Estimated by a model fitted to DFT

surrogate r2SCAN+rVV10 predicts that CoSi2(111) (Fm-3m)/Ta2Si(112) (I4/mcm) has a work of separation of 3.79 J/m².
surrogate r2SCAN+rVV10 predicts that I41/amd Sn(101) on P3121 Te(10-10) (remark: this method failed a lab check: work of separation) has a work of separation of 0.51 J/m².
surrogate r2SCAN+rVV10 predicts that Y2C(0001) (R-3m)/ZnSnP2(101) (I-42d) (remark: this method failed a lab check: work of separation) has a work of separation of 2.29 J/m².
surrogate r2SCAN+rVV10 gives TaSb2(001) (C2/m)/AlN(11-20) (P6_3mc) (remark: this method failed a lab check: work of separation) a work of separation of 1.86 J/m².
surrogate r2SCAN+rVV10 gives P-62m Pd2Ge(10-10) on I4/mmm K2HgO2(110) (remark: this method failed a lab check: work of separation) a work of separation of 1 J/m².
surrogate r2SCAN+rVV10 gives Pnnm CaCl2(010) on C2/m Sc2Si2O7(110) a work of separation of 0.51 J/m².
surrogate r2SCAN+rVV10 predicts that NiSi2(111) (Fm-3m)/TiTe2(0001) (P-3m1) has a work of separation of 0.76 J/m².
surrogate r2SCAN+rVV10 gives P4/mmm FePt(101) on P-3m1 BaMg2Sb2(10-11) (remark: this method failed a lab check: work of separation) a work of separation of 1.51 J/m².